Compound  Theory  Remark  Result
interface of BaHfₓTi₁₋ₓO₃ (x = 0.75) with PbTiO₃, strained to BaHf₀.₇₅Ti₀.₂₅O₃ (001)  an ML model of a dielectric-dependent hybrid + SOC  this method failed a lab check  valence-band edge of BaHf₀.₇₅Ti₀.₂₅O₃ above that of PbTiO₃ -1.2 eV
La0.5Bi0.5Lu0.5Y0.5O3/Sr0.5Ca0.5Zr0.5Hf0.5O3 on Sr0.5Pb0.5Hf0.75Sn0.25O3(001)  an ML model of a dielectric-dependent hybrid + SOC  this method failed a lab check  valence-band edge of La₀.₅Bi₀.₅Lu₀.₅Y₀.₅O₃ above that of Sr₀.₅Ca₀.₅Zr₀.₅Hf₀.₅O₃ 1.3 eV
interface of KNbO₃ with PbZrO₃, strained to PbSnO₃ (001)  an ML model of a dielectric-dependent hybrid + SOC  this method failed a lab check  valence-band edge of KNbO₃ above that of PbZrO₃ -0.6 eV
interface of LaAlₓGa₁₋ₓO₃ (x = 0.5) with KNbO₃, strained to AgTaO₃ (001)  an ML model of a dielectric-dependent hybrid + SOC  this method failed a lab check  valence-band edge of LaAl₀.₅Ga₀.₅O₃ above that of KNbO₃ 0.0 eV
interface of SrZrₓSn₁₋ₓO₃ (x = 0.25) with SrZrₓGe₁₋ₓO₃ (x = 0.75), strained to KTaO₃ (001)  an ML model of a dielectric-dependent hybrid + SOC  this method failed a lab check  valence-band edge of SrZr₀.₂₅Sn₀.₇₅O₃ above that of SrZr₀.₇₅Ge₀.₂₅O₃ -0.3 eV
interface of SrₓCa₁₋ₓTiO₃ (x = 0.5) with Sr₀.₅Pb₀.₅Zr₀.₂₅Ti₀.₇₅O₃, strained to LaGaO₃ (001)  an ML model of a dielectric-dependent hybrid + SOC  this method failed a lab check  valence-band edge of Sr₀.₅Ca₀.₅TiO₃ above that of Sr₀.₅Pb₀.₅Zr₀.₂₅Ti₀.₇₅O₃ -1.0 eV
β-Al0.5Ga1.5O3/β-Al1.25In0.5Ga0.25O3 on β-Al0.75Ga1.25O3(−201)  an ML model of a dielectric-dependent hybrid + SOC  this method failed a lab check  valence-band edge of β-Al₀.₅Ga₁.₅O₃ above that of β-Al₁.₂₅In₀.₅Ga₀.₂₅O₃ -0.2 eV
interface of β-Al₀.₂₅In₀.₂₅Ga₁.₅O₃ with β-(AlₓGa₁₋ₓ)₂O₃ (x = 0.625), strained to β-Al₀.₇₅Ga₁.₂₅O₃ (001)  an ML model of a dielectric-dependent hybrid + SOC  this method failed a lab check  valence-band edge of β-Al₀.₂₅In₀.₂₅Ga₁.₅O₃ above that of β-Al₁.₂₅Ga₀.₇₅O₃ 0.3 eV